Estimates, from a fitted model

Columns: ML-estimated band gap [electron volts]; ML-estimated Knoop hardness [GPa]
TbIO: 4.45 3.1
IrSe1.99S0.01: 0.91 4.9
HgRbAsSe3: 1.83 0.76
LiBi3Cl2Se4: 0.93 0.76
Cd2C: 0.68 3.7
F0.92H0.08 (Cmce, No. 64): 5.33 0.66
Na4Fe0.8Mn1.2O5: 1.76 4.1
Cr3YBr12: 1.96 1.4
Bi6Cd2TeSe10: 0.54 0.9
LiHfSe0.3S0.7NO0.04: 2.67 6.4
W3MgMnO8: 1.26 10
YCuSe2 (P21/c): 1.77 2.1
MgBe2As1.6P0.4: 1.35 5.1
ZnCaTeO (P63mc, No. 186): 2.83 2.9
Al3K3Ge7Te20: 1.05 1.9
Na3AsSeS3: 2.59 1.1
Lu0.4Er0.6VO4: 3.65 7.0
Fe0.94Ga0.06F3: 4.03 3.1
Mg0.9Ca0.1GeN2: 4.02 13
Cd0.7Zn0.3Te: 1.70 0.8
CsCeZn0.8Cd0.2S3: 2.67 1.9
Os2Ba2O7: 0.20 6.7
Ta2K4S11: 2.47 1.3
Pb0.87Ag0.13Se: 0.38 0.75
Al4Y8NdIO19: 5.75 8
Na0.01Li0.99Tl0.84H3: 3.37 1.2
AgGaSe1.9Te0.1: 1.70 2.0
ReNb6LiSr2O21: 2.97 6.3
CuTe2In3As2: 0.54 2.5
WTe1.8O0.2: 0.22 2.9
K2H3C3S3O4: 3.70 1.2
Tl2Se2O12F21: 3.05 1.3